Rough figures, taken from calculations and perturbed at random

Within approximate r²SCAN, migration of the Cu_Ru–Va_Ru pair in hcp Ru is found to have a barrier to long-range migration in three dimensions of 2.06 eV.
Diffusion of interstitial titanium in monoclinic HfO2 (4+ charge state) was studied in approximate r²SCAN, where its Em along [1 0 1] equals 2.3 eV.
Within approximate r²SCAN, Au migration by the vacancy mechanism in NiSi [Pnma] (orthorhombic, on Ni's site, paired with a vacancy of Ni) is found to have an Em along [0 1 0] of 2.38 eV.
Within approximate r²SCAN, diffusion of interstitial nickel in zincblende InP (neutral charge state) is found to have a barrier to long-range migration in three dimensions of 0.88 eV.
Diffusion of interstitial sulfur in zircon-type HfSiO4 (2+ charge state) was studied in approximate HSE06, where its Em along [0 0 1] equals 1.79 eV.
Within approximate r²SCAN, diffusion of interstitial hafnium in zincblende ZnTe (2+ charge state) is found to have a barrier to long-range migration in three dimensions of 1.33 eV.
Li migration by the interstitial mechanism in BAs [F-43m] (zinc-blende, charge +1) was studied in approximate HSE06, where its barrier to long-range migration in three dimensions equals 1.58 eV.
Diffusion of interstitial lanthanum in corundum Al2O3 (3+ charge state) was studied in approximate r²SCAN (remark: r2SCAN's barrier changed by -0.49 eV from the smaller supercell to the larger, so it may not be converged in the cell's size; In r2SCAN a form with the displaced host atom further from the guest, or the host further rearranged, lies up to 0.6 eV below the lowest compact form), where its barrier to long-range migration in three dimensions equals 4.02 eV.